A machine-learned model estimated all of the following values to approximate the stated functional; they are not calculations or measurements. Some random noise has been added.

For the defect in Si made by adding the Hf_i defect to the NV cluster (remark: all defects neutral), the stepwise interstitial binding energy at the ML-estimated HSE06 level of theory is 4.55 eV.
For a dopant-vacancy complex of composition Zn2V in germanium after capturing W at an interstitial site, the incremental binding energy (separate cluster and interstitial minus the combined complex, all neutral) at the ML-estimated HSE06 level of theory is about 2.59 eV.
We consider Ge containing Au on a host lattice site and the S-on-Ge substitution as nearest neighbours, for which the ML-estimated HSE06 pair stabilization energy (energy saved by combining two neutral defects into a neutral complex) is 1.8 eV.
With ML-estimated HSE06, the defect-pair binding energy for a complex of interstitial H and Br at a site normally held by Ge at nearest-neighbour separation in SiGe (remark: all defects neutral) is about 2.63 eV.
Turning to the 1NN complex of interstitial Pd with one Zr atom in place of a host Ge atom in Ge (remark: all defects neutral), the ML-estimated HSE06 binding energy amounts to about 1.24 eV.
If ML-estimated HSE06 is used for Ge containing vanadium at a site normally held by Ge and vanadium occupying one Ge site as nearest neighbours, the resulting binding energy (cost of moving the two defects far apart, all species neutral) is 1.6 eV.
For the binding energy (separated minus paired, all defects neutral) of the first-neighbour pair formed by the Au_i defect and an extra Pt atom between lattice sites in silicon, ML-estimated HSE06 yields about 1.1 eV.
Evaluating the total complex binding energy (summed formation energies of the neutral constituents minus that of the neutral cluster) for a vacancy decorated with one Se and three S on adjacent substitutional sites in Si with ML-estimated HSE06 gives 10.9 eV.
In the ML-estimated HSE06 description of the defect in Ge (Fd-3m) made by adding a single O interstitial to a vacancy with three Al on neighbouring lattice sites, the trapping energy (energy released when the neutral cluster binds one more neutral interstitial) is about 4.30 eV.
With the ML-estimated HSE06 functional, the neutral complex binding energy for a complex of In on the Si sublattice and one S atom in an interstitial position at nearest-neighbour separation in SiGe, ordered as zinc blende (the real alloy is random) works out to 0.8 eV.
Note on a single Mn atom replacing Ge immediately neighbouring Pt at a site normally held by Ge in SiGe: pair stabilization energy (energy saved by combining two neutral defects into a neutral complex) with ML-estimated HSE06 is 0.6 eV.
For the binding energy for the first-neighbour pair formed by one La atom in place of a host Ge atom and interstitial S in SiGe (remark: all defects neutral), the ML-estimated HSE06 value is 1.7 eV.
With exchange and correlation described by ML-estimated HSE06, the trap binding energy (last interstitial only, all species neutral, positive if trapped) for the defect in germanium made by adding an interstitial Ti atom to a vacancy decorated with one S on adjacent substitutional sites is 3.13 eV.
What does ML-estimated HSE06 give for the total association energy (energy released when the vacancy and all dopants come together, all species neutral) of the Sn3GaV cluster in silicon? 3.8 eV.
In the ML-estimated HSE06 description of an interstitial F atom paired with interstitial B at nearest-neighbour distance in SiGe, the binding energy (cost of moving the two defects far apart, all species neutral) is 1.85 eV.
For an interstitial Al atom paired with substitutional Ta on the Ge site at nearest-neighbour distance in SiGe, ordered as zinc blende (the real alloy is random), the pair binding energy (energy of the isolated neutral defects minus that of the neutral pair) at the ML-estimated HSE06 level of theory is 1.6 eV.
Next is the nearest-neighbour configuration of one Sn atom in place of a host Ge atom and interstitial Hf in SiGe, ordered as zinc blende (the real alloy is random), where ML-estimated HSE06 puts the binding energy (separated minus paired, all defects neutral) at 0.43 eV.
The ML-estimated HSE06 functional places the defect-pair binding energy for the nearest-neighbour configuration of a single N interstitial and a single Mg atom replacing Ge in SiGe, ordered as zinc blende (the real alloy is random) (remark: all defects neutral) at about 2.5 eV.
